ML-r2SCAN gives Hf4Al4Co3Ge4Rh (001) (Immm, no. 71) a work function of 3.9 eV.
ML-r2SCAN predicts that Zr2CoPd (021) (C2/m, no. 12) has a work function of 3.7 eV.
ML-r2SCAN predicts that Ni5Ag3Au4 (113) (P-4m2, no. 115) has a work function of 4.7 eV.
ML-r2SCAN gives Dy2RhSi3 (0001) (P63/mmc, no. 194) a work function of 2.5 eV.